ML estimates.

Compound, Theory, Remark, Unrelaxed work of separation [J/m²]
"crystalline Nb3ZrC4 on an a-Al2O3 substrate, with 7 interfacial O atoms per nm²", ML-r2SCAN, a learned potential made the glass, 1.80